Rough figures, taken from calculations and perturbed at random

Within approximate HSE06, one Nb atom in place of a host Hf atom directly beside Y on the Hf sublattice in m-HfO2 (remark: the host may rearrange around Y_Hf(+1)) is found to have a binding energy (positive if they attract) (Fermi level at the host's own trapped hole's level) of 0.2 eV.

Sn on Si's site next to interstitial O in silicon was studied in approximate HSE06, where its binding energy with pair and constituents neutral equals 0.33 eV.

Within approximate HSE06, the nearest-neighbour pair of an extra F atom between lattice sites and the F interstitial in 4H-SiC is found to have a Fermi-level-dependent binding energy at the conduction band's bottom of -0.61 eV.

F on N's site next to interstitial H in wurtzite GaN was studied in approximate HSE06, where its binding energy at E_F = the valence band's top equals -0.63 eV.